formula & symmetry & system & functional & remark & result \\
\hline
NiPr$_{2}$O$_{4}$(110) & Cmce & - & ML-r2SCAN meta-GGA & 4f levels left out & E$_{vac}$ − E$_{VBM}$ 3.68 eV \\
germanium-antimony-selenium glass (18 at.% Ge, 30 at.% Sb and 52 at.% Se) & - & - & ML-r2SCAN+rVV10 & a learned potential made the glass & per-atom formation energy -0.13 eV/atom \\
SmCsS$_{2}$ & P6$_{3}$/mmc & La substituting for Cs & ML-r2SCAN with HSE06 band edges & further charges may be stable; 4f levels left out & (0/+1) charge transition level above the VBM 3.01 eV \\
MgRh$_{4}$Sc$_{3}$(01$\bar{1}$8) & R$\bar{3}$m & - & ML-r2SCAN meta-GGA & - & specific surface energy 1.85 J/m² \\
Au$_{2}$Ga$_{8}$Hf$_{8}$Ca$_{3}$Li$_{2}$ & Pm & - & ML-r2SCAN+rVV10 & - & modulus of rigidity (G) 55 GPa \\
La$_{19.7}$P$_{12}$Sc$_{3.5}$O$_{64.8}$ glass & - & - & an ML model of a learned potential & - & ρ 5.02 g/cc \\
CsZnAsTe3 & P21/m & Zn on As's site, in the growth that favours it most & ML-r2SCAN with HSE06 band edges & further charges may be stable & formation energy with the Fermi level at midgap 0.47 eV \\
MnMgN$_{2}$ & Cmce & - & ML-HSE06 hybrid DFT & - & predicted E$_{g}$ 0.90 eV \\
Rb3GdCl6 & I4/mmm & - & ML-r2SCAN+rVV10 & - & effective mass of holes 5.0 m0 \\
Al$_{0.875}$Ga$_{0.125}$As$_{0.0625}$Sb$_{0.9375}$/In$_{0.375}$Ga$_{0.625}$As$_{0.375}$Sb$_{0.625}$ heterostructure, coherently strained to (110)-oriented In$_{0.54}$Al$_{0.46}$As & - & - & ML-HSE06 + spin-orbit coupling & this method failed a lab check & CBM of In$_{0.375}$Ga$_{0.625}$As$_{0.375}$Sb$_{0.625}$ relative to Al$_{0.875}$Ga$_{0.125}$As$_{0.0625}$Sb$_{0.9375}$ -0.29 eV \\
Sc$_{2}$GeSe$_{4}$ & Ama2 & - & ML-DD-RSH-CAM with spin-orbit coupling & - & predicted E$_{g}$ 1.53 eV \\
magnesium-germanium-tellurium glass (23 at.% Mg, 16 at.% Ge and 61 at.% Te) & - & - & ML-r2SCAN+rVV10 & a learned potential made the glass & ρ 4.99 g/cc \\
HfNi$_{6}$O$_{8}$ & Fm$\bar{3}$m & - & ML-r2SCAN+U+rVV10 & - & modulus of rigidity (G) 87 GPa \\
CdCa$_{2}$Se$_{3}$ & P3m1 & - & ML-HSE06 hybrid DFT & - & predicted E$_{g}$ 2.53 eV \\
MoGe$_{2}$(001)/K$_{2}$SiF$_{6}$(111) interface & - & - & ML-r2SCAN+rVV10 with HSE06 band edges & this method failed a lab check & Schottky barrier Φ$_{n}$ 3.75 eV \\
BiLuCa$_{2}$Se$_{3}$S$_{3}$ & P$\bar{1}$ & - & ML-r2SCAN meta-GGA & without LO-TO splitting & highest Γ-point phonon frequency 293 cm-1 \\
interface between crystalline Ru$_{3}$MoN$_{4}$ and amorphous Al$_{2}$O$_{3}$ & - & - & ML-r2SCAN meta-GGA & a learned potential made the glass; this method failed a lab check & effective work function 4.23 eV \\
β-Al$_{1.5}$In$_{0.25}$Ga$_{0.25}$O$_{3}$/β-Al$_{1.25}$Ga$_{0.75}$O$_{3}$ heterostructure, coherently strained to ($\bar{2}$01)-oriented β-Ga$_{2}$O$_{3}$ & - & - & an ML model of a dielectric-dependent hybrid + spin-orbit coupling & this method failed a lab check & CBM of β-Al$_{1.25}$Ga$_{0.75}$O$_{3}$ relative to β-Al$_{1.5}$In$_{0.25}$Ga$_{0.25}$O$_{3}$ 0.00 eV \\
Hf$_{4}$C$_{3}$O(221) & P$\bar{4}$3m & - & ML-r2SCAN meta-GGA & - & specific surface energy 2.24 J/m² \\
Bi$_{2}$Ba$_{9}$S$_{6}$ & R3c & - & ML-r2SCAN+rVV10 & - & predicted E$_{g}$ 1.02 eV \\
HoPO$_{3}$ & P2$_{1}$/c & - & ML-PBEsol+U & - & ε(0) 11.4 \\
germanium-arsenic glass (52 at.% Ge and 48 at.% As) & - & - & ML-r2SCAN with HSE06's shift & a learned potential made the glass; this method failed a lab check & predicted band gap energy by the Tauc method 0.56 eV \\
Al$_{4}$AuNiY$_{2}$ & P3m1 & - & ML-r2SCAN meta-GGA & - & modulus of rigidity (G) 63 GPa \\
PaAlBa$_{2}$O$_{6}$ & Fm$\bar{3}$m & Cl substituting for O & an ML model of the study of a defect (r2SCAN, against HSE06's band edges) & further charges may be stable & energy of formation of the defect with the Fermi energy at the gap centre, in the growth limit that favours it 1.88 eV \\
CuYBaO$_{3}$(10$\bar{1}$0) & P6$_{3}$/mmc & from the bulk band edges & ML-r2SCAN meta-GGA & - & E$_{vac}$ − E$_{VBM}$ 3.81 eV \\
Mn$_{2}$ZrGeTe$_{4}$ & I$\bar{4}$2m & - & ML-HSE06 hybrid DFT & - & predicted E$_{g}$ 0.75 eV \\
FeVTe2 & P-3m1 & - & ML-r2SCAN meta-GGA & - & unscreened plasma frequency 1.88 eV \\
VPt/β-Ga$_{2}$O$_{3}$(010) interface & - & - & ML-r2SCAN with HSE06 band edges & this method failed a lab check & Schottky barrier Φ$_{n}$ 0.32 eV \\
NiBi$_{2}$/SiGe(001) interface & - & - & ML-r2SCAN with HSE06 band edges & this method failed a lab check & Schottky barrier Φ$_{n}$ 0.75 eV \\
FeSi$_{12}$F$_{12}$ & C2/c & - & ML-r2SCAN+rVV10 & - & effective mass of holes 1.77 m0 \\
Ni$_{12}$Sc$_{5}$Ge$_{2}$As$_{6}$ & I4/mcm & - & ML-r2SCAN meta-GGA & - & unscreened plasma frequency 2.29 eV \\
SrCl$_{2}$ (strontium chloride) & P2$_{1}$2$_{1}$2$_{1}$ & - & ML-r2SCAN meta-GGA & - & electronic dielectric constant 2.89 \\